Machine-learning estimates, not calculations

Task: estimate the ML-predicted r2SCAN+rVV10 result for the HfRu (110) (Pm3̄m)/LaAlO₃ (101̄4) (R3̄c) interface (remark: this method failed a lab check: work of separation).
Answer: work of separation 2.23 J/m²

Q: What does ML-predicted r2SCAN+rVV10 give for the NbB₂ (101̄1) (P6/mmm)/Ti₂AlC (0001) (P6₃/mmc) interface?
A: The work of separation is 4.46 J/m².

Task: estimate the ML-predicted r2SCAN+rVV10 result for the Ta (110) (Im3̄m)/Ti₃AlC (100) (Pm3̄m) interface.
Answer: work of separation 4.29 J/m²

Q: What does ML-predicted r2SCAN+rVV10 give for the Pd₂Si (112̄1) (P6̄2m)/TaSb₂ (201̄) (C2/m) interface?
A: The work of separation is 1.82 J/m².

Q: What does ML-predicted r2SCAN+rVV10 give for Au (111) bonded to C-terminated W₂C (110) (remark: this method has passed no lab check, and failed one on pairs that react)?
A: The work of separation is 2.29 J/m².

Q: What does ML-predicted r2SCAN+rVV10 give for the RuO₂ (101) (P4₂/mnm)/Nb (110) (Im3̄m) interface?
A: The work of separation is 4.99 J/m².

Q: What does ML-predicted r2SCAN+rVV10 give for Na (110) bonded to Si-terminated RuSi (111) (remark: this method has passed no lab check, and failed one on pairs that react)?
A: The work of separation is 1.64 J/m².

Q: What does ML-predicted r2SCAN+rVV10 give for the ZrW₂ (110) (Fd3̄m)/CaSnO₃ (100) (Pnma) interface (remark: this method failed a lab check: work of separation)?
A: The work of separation is 3.68 J/m².

Task: estimate the ML-predicted r2SCAN+rVV10 result for the HfN (100) (Fm3̄m)/YCo₅ (101̄0) (P6/mmm) interface.
Answer: work of separation 3.91 J/m²

Task: estimate the ML-predicted r2SCAN+rVV10 result for the FeNi₃ (100) (Pm3̄m)/TiSi (110) (Pnma) interface.
Answer: work of separation 4.44 J/m²

Q: What does ML-predicted r2SCAN+rVV10 give for Ce(111) on Al-ended LiAlO2(101) (γ-LiAlO2 structure) (remark: this method failed a lab check: a work of adhesion's change between two substrates)?
A: The work of separation is 2.13 J/m².

Task: estimate the ML-predicted r2SCAN+rVV10 result for Ni (001) bonded to AlN (101̄0) (remark: this method failed its lab check).
Answer: work of separation 2.78 J/m²

Q: What does ML-predicted r2SCAN+rVV10 give for the NdPt₂ (110) (Fd3̄m)/B₆O (011̄2) (R3̄m) interface (remark: this method failed a lab check: work of separation)?
A: The work of separation is 2.95 J/m².

Q: What does ML-predicted r2SCAN+rVV10 give for the Cu₂O (111) (Pn3̄m)/B₆O (101̄1) (R3̄m) interface?
A: The work of separation is 2.6 J/m².

Q: What does ML-predicted r2SCAN+rVV10 give for Ta (110) bonded to N-terminated ε-TaN-structured TaN (112̄1) (remark: this method has passed no lab check, and failed one on pairs that react)?
A: The work of separation is 4.57 J/m².

Q: What does ML-predicted r2SCAN+rVV10 give for the Ba₂PbO₄ (110) (I4/mmm)/GeTe (112̄0) (R3m) interface?
A: The work of separation is 0.84 J/m².

Q: What does ML-predicted r2SCAN+rVV10 give for the W (110) (Im3̄m)/GdNbO₄ (010) (C2/c) interface (remark: this method failed a lab check: work of separation)?
A: The work of separation is 1.6 J/m².

Q: What does ML-predicted r2SCAN+rVV10 give for the Ru (0001) (P6₃/mmc)/WB₂ (0001) (P6₃/mmc) interface?
A: The work of separation is 5.9 J/m².

Q: What does ML-predicted r2SCAN+rVV10 give for the YZn (100) (Pm3̄m)/ScPt (110) (Pm3̄m) interface?
A: The work of separation is 2.45 J/m².

Q: What does ML-predicted r2SCAN+rVV10 give for P63/mmc Hf2S(0001) on Fm-3m Co2MnSi(211)?
A: The work of separation is 4.23 J/m².

Q: What does ML-predicted r2SCAN+rVV10 give for La (111) bonded to Ti-terminated Ti₂AlN (0001) (remark: this method has passed no lab check, and failed one on pairs that react)?
A: The work of separation is 2.9 J/m².

Q: What does ML-predicted r2SCAN+rVV10 give for the Nb₃Sn (100) (Pm3̄n)/SrTiO₃ (100) (Pm3̄m) interface (remark: this method failed a lab check: work of separation)?
A: The work of separation is 2.68 J/m².

Q: What does ML-predicted r2SCAN+rVV10 give for P4/mmm MnPt(110) on P4/mmm MnPd(110)?
A: The work of separation is 3.96 J/m².

Task: estimate the ML-predicted r2SCAN+rVV10 result for the BN (110) (F4̄3m)/MgTi₂O₅ (001) (Cmcm) interface.
Answer: work of separation 1.92 J/m²